Machine-learning estimates for materials that may not exist (not calculations).

[an ML model of a learned potential] amorphous Al58Si25Mg13Ti4 oxide: mass density (ρ) = 2.72 g/cm^3